Machine-learning estimates, not calculations

compound  theory  remark  result
Re(0001) on RuO2(100) (rutile structure)  ML-r2SCAN+rVV10  this method has passed no lab check, and failed one on pairs that react  ideal work of separation (W_sep) 3.7 J/m^2
cubic MgAu(111) with a fcc Pd(111) overlayer  ML-r2SCAN+rVV10  -  separation work 3 J/m^2
orthorhombic HfSi2(021) with a monoclinic NbAs2(10-1) overlayer  ML-r2SCAN+rVV10  -  separation work 1.6 J/m^2
cubic LuMg(110) with an anti-ThCr2Si2-type Gd2BiO2(101) overlayer  ML-r2SCAN+rVV10  -  separation work 1.9 J/m^2
orthorhombic P(010) with a hexagonal Ru2B3(10-10) overlayer  ML-r2SCAN+rVV10  this method failed a lab check: work of separation  separation work 1.5 J/m^2
rock-salt NdTe(100) with a B2 PrMg(100) overlayer  ML-r2SCAN+rVV10  -  separation work 1.3 J/m^2
Fm-3m LiF(100) on R-3m Sr2NBr(10-14)  ML-r2SCAN+rVV10  -  separation work 0.5 J/m^2
bcc V(110) with a CsCl-type NdCd(111) overlayer  ML-r2SCAN+rVV10  -  separation work 2.9 J/m^2
α-Cr2O3(01-12) with a hexagonal TaB2(0001) overlayer  ML-r2SCAN+rVV10  this method failed a lab check: work of separation  separation work 3.3 J/m^2
bcc W(110) with a L12 HfIr3(100) overlayer  ML-r2SCAN+rVV10  -  separation work 6.4 J/m^2
orthorhombic As2O5(100) with a cubic CdSe(100) overlayer  ML-r2SCAN+rVV10  -  separation work 1.3 J/m^2
trigonal Pd3P2S8(0001) with a bcc Nb(110) overlayer  ML-r2SCAN+rVV10  this method failed a lab check: work of separation  separation work 2.3 J/m^2
cubic Ca3SnO(110) with an orthorhombic CsCuO(100) overlayer  ML-r2SCAN+rVV10  -  separation work 0.7 J/m^2
trigonal SnSe2(0001) with a cubic Ca(111) overlayer  ML-r2SCAN+rVV10  this method failed a lab check: work of separation  separation work 2.9 J/m^2
cubic HfRu(100) with a hexagonal TiSe(10-10) overlayer  ML-r2SCAN+rVV10  -  separation work 2.8 J/m^2
Im-3m W(110) on Pmn21 Cu2CdSiSe4(010)  ML-r2SCAN+rVV10  this method failed a lab check: work of separation  separation work 1.9 J/m^2
1T-PdTe2(0001) with a L12 HfIr3(111) overlayer  ML-r2SCAN+rVV10  -  separation work 2.3 J/m^2
hexagonal LaCu2(10-10) with a δ-NbN(100) overlayer  ML-r2SCAN+rVV10  -  separation work 1.9 J/m^2
cubic NbO(100) with a cubic VN(100) overlayer  ML-r2SCAN+rVV10  -  separation work 4.4 J/m^2
rhombohedral RbYS2(11-20) with a monoclinic BiSe2(10-1) overlayer  ML-r2SCAN+rVV10  -  separation work 0.7 J/m^2
tetragonal TiAl(001) with a monoclinic TaS3(10-1) overlayer  ML-r2SCAN+rVV10  -  separation work 3.5 J/m^2
trigonal IrGe4(10-11) with a cubic CoSi2(111) overlayer  ML-r2SCAN+rVV10  -  separation work 2.2 J/m^2
P63/mmc Ti3SiC2(0001) on R-3m Bi(0001)  ML-r2SCAN+rVV10  -  separation work 2 J/m^2
Zr(0001) on rutile-structured RuO2(100)  ML-r2SCAN+rVV10  this method has passed no lab check, and failed one on pairs that react  ideal work of separation (W_sep) 5.8 J/m^2